Predictions of a model fitted to DFT for materials that may not exist (not simulated directly)

Compound, Space group, System, Functional, Remark, Result
Rb2CeUSe6, Fm-3m, -, ML-r2SCAN+rVV10 shifted to the HSE06 gap, -, direct absorption edge (α = 10 μm⁻¹) 1.12 eV
AgCdTi2, P4mm, -, ML-r2SCAN meta-GGA, -, rms electron group velocity at E_F 4.37 ×10⁵ m/s
Ga3Ge12SiW8, P2/m, -, ML-r2SCAN meta-GGA, -, rms electron group velocity at E_F 4.11 ×10⁵ m/s
SrLaSe2, P63/mmc, -, ML-r2SCAN+rVV10, -, interband ε_2 at 1.5 eV 2.60
Ca7AuC4, Pbam, -, ML-r2SCAN meta-GGA, -, mass density 3.19 g/cm3
As4S2Se3, C2/m, -, ML-r2SCAN+rVV10, -, volume-normalised absorption cross-section of a small spherical particle in water over 400–700 nm 7.91 μm²/μm³
O8RaTe2Y2, P4_12_12, "La_Y, at the defect's most favorable μ limit", ML-r2SCAN with HSE06 band edges, further charges may be stable, "formation energy (charge 0, Fermi level at VBM) 0.14 eV"
La3Al, Pnma, -, ML-r2SCAN meta-GGA, -, interband ε_2 at 0.75 eV 62